crystal & functional & remark & result \\
\hline
P-4m2 InGaSb2(001) [zincblende (100)] on R-3 ZnPtF6(01-12) & ML-r2SCAN+rVV10 with HSE06 band edges & - & valence-band offset (film minus the substrate) 3.64 eV \\
monolayer PdSe2 on In(101) & ML-r2SCAN+rVV10 & - & work of adhesion W_adh for rigid separation 0.63 J m⁻² \\
hexagonal CuS (0001)/rhombohedral InSe (0001) interface & ML-r2SCAN+rVV10 & this method failed a lab check & interface separation energy 0.54 J m⁻² \\
LaPd3 in contact with GaN (000-1) & ML-r2SCAN with HSE06 band edges & this method failed a lab check & Ec − EF at the interface 1.72 eV \\